Output of a DFT surrogate for materials that may not exist (not first-principles results).

formula, symmetry, method, remark, result
Ge3O3N2, No. 36, ML-r2SCAN meta-GGA, -, hydrostatic piezoelectric strain coefficient (magnitude) 1.1 pC/N
ZrIr2/AlAs(110) contact, -, ML-r²SCAN with HSE06 band edges, this method failed a lab check, p-type Schottky barrier height 1.3 eV
Y4Co3Zn, No. 123, ML-r2SCAN meta-GGA, -, Poisson ratio 0.24
ScZn2In3O8, P-1, ML-r²SCAN+U, -, calculated density 6.1 g cm⁻³